ML-HSE06 gives Ca4Pd4Hg (I4/mmm) a predicted VBM–CBM gap of 0.0 eV.
ML-HSE06 predicts that Y2MnO4 (Cmc21) has a predicted VBM–CBM gap of 3.2 eV.
ML-HSEsol predicts that MoCa4Li10N8 (I-4m2) has a predicted VBM–CBM gap of 2.9 eV.
ML-HSE06 predicts that SnBeAs2 (I-42d) has a predicted VBM–CBM gap of 1.3 eV.
ML-DD-RSH-CAM with spin-orbit coupling predicts that Er2BaP2 (C2) (remark: 4f levels left out) has a predicted VBM–CBM gap of 0.5 eV.
ML-HSE06 predicts that AlIn5Ba6K6As12 (P2/c) has a predicted VBM–CBM gap of 1.4 eV.
ML-HSE06 predicts that ordered Na0.5Li0.5GeCl3 (R3) has a predicted VBM–CBM gap of 4.5 eV.
ML-HSE06 predicts that Rb12O3Cl5 (P-62m) has a predicted VBM–CBM gap of 0.0 eV.